non-crystalline Si3C (mass density 2.637 g cm⁻³) by ML-r2SCAN (remark: a learned potential made the glass) -> static dielectric constant 18.2
Mn3Ni9Ag3Pd48Pt [Fmm2, #42], Ni–Pd antisite pair, charge: 0 by ML-r2SCAN -> energy to exchange two nearby atoms -0.12 eV
non-crystalline Te0.59Si0.34S0.07 by ML-r2SCAN+rVV10 (remark: a learned potential made the glass) -> Young's modulus 16.6 GPa
Mg4Sc5In3S16 [P2] by ML-HSE06 -> estimated band gap 2.68 eV
PdP2 [P6422], P migration by the vacancy mechanism, path: the easiest by ML-r2SCAN on a learned potential's paths -> migration barrier 0.85 eV
Ba4Y2Zr2O11 [P4/mmm, #123] by ML-r2SCAN -> estimated band gap 3.06 eV
Pnma Sb2S3(100) on P42/nmc ZrO2(001), fit 2 by ML-r2SCAN+rVV10 with HSE06 band edges -> valence offset (film less substrate) 2.61 eV
SrLa2HfO6 [R3, #146] by ML-r2SCAN -> mean electron effective mass 0.73 electron masses
LiSmTe2 [R-3m, #166] by ML-r2SCAN and r2SCAN+rVV10 -> static dielectric constant 21.1
stack with a mixed oxide of indium (50%) and vanadium (50%) between amorphous SiO2 and amorphous HfO2 by ML-r2SCAN (remark: a learned potential made the glass; this method failed a lab check; the HfO2 is largely crystalline) -> threshold shift -0.144 V
YTaO4 [C2/c], interstitial Pd by an ML model of the study of a defect (r2SCAN, against HSE06's band edges) (remark: further charges may be stable) -> defect's formation energy in mid-gap, under the growth that favours it 3.58 eV
MnSn2S3 [Pnma, #62], calculated at 300 K by ML-r2SCAN+rVV10 -> isotopically pure lattice thermal conductivity 1.43 W/(m K)
two-layer Al2Se5 by ML-r2SCAN+rVV10 (remark: this method failed a lab check) -> work of separation 0.269 J/m²
La16KRe7O48 [C2] by ML-HSE06 -> estimated band gap 1.39 eV
Fe(110)/SrO(001) interface by ML-r2SCAN+rVV10 with HSE06 band edges -> electron barrier 1.78 eV
non-crystalline lanthanum yttrium strontium oxynitride (La0.54Y0.36Sr0.1O0.299N0.768) by ML-r2SCAN (remark: a learned potential made the glass) -> static dielectric constant 25.0